Learned estimates of DFT results for real and hypothetical materials (not first-principles results):

With ML-RPBE, we obtain for the (101) facet of zirconium monoboride (No. 62) an adsorption energy of O by RPBE of -2.8 eV.
With ML-r2SCAN+D3, we obtain for a-Ge-Te (45 at.% Te, balance Ge) (remark: a learned potential made the glass) a formation energy of 0.1 eV/atom.
With ML-r2SCAN, we obtain for V6RhPd (No. 200) a plasma frequency of 2.9 eV.
With ML-PBE0, we obtain for AgTlEr4Ta2W4O24 (No. 5) an electronic permittivity of 4.2.
With ML-HSE06 + SOC, we obtain for Ga0.4375Al0.5625As/AlP0.4375As0.5625 on a (001) In0.375Al0.625As substrate (remark: this method failed a lab check) a hole barrier from the first layer into the second of 0.3 eV.
Calculations on C3H8CaNO7P (No. 4) with ML-r2SCAN+rVV10 yield a mean electron mass of 7 m_e.
With ML-r2SCAN, we obtain for Cs2Ac2NpSe6 (No. 25) an electronic permittivity by r2SCAN of 4.8.
With ML-r2SCAN+rVV10, we obtain for amorphous aluminum boron niobium oxide (B/(Al+B+Nb) = 0.15, Nb/(Al+B+Nb) = 0.14) (remark: a learned potential made the glass) a density of 3.4 g/cm³.
With ML-r2SCAN, we obtain for SmIn4Co6Pd2 (No. 155) (remark: 4f levels left out) an estimated band gap of 0.0 eV.
With ML-r2SCAN, we obtain for CoGa6AlO12 (No. 194) (temperature: 300) a mean lattice thermal conductivity with one isotope of each element at 300 K by the Boltzmann equation in r2SCAN of 24 W/(m K).
Calculations on In0.625Al0.25Ga0.125P/In0.5Al0.5As on InP(001) with ML-HSE06 + SOC (remark: this method failed a lab check) yield an electron barrier from the first layer into the second of -0.1 eV.
Calculations on F-43m BAs(111)B grown on R-3m RbLaO2(10-14) with ML-r2SCAN+rVV10 (remark: this method failed a lab check) yield a work of separation of 1.4 J/m².